Estimates from a network trained on simulations for real and hypothetical materials (not first-principles results)

ML-r2SCAN+U run on NaNiPO4 in Pnma finished: bulk modulus = 108 GPa
ML-r2SCAN+rVV10 run on amorphous Al46Sr20Hf19Si15 oxynitride with 77% N (remark: a learned potential made the glass) finished: Young's modulus = 144 GPa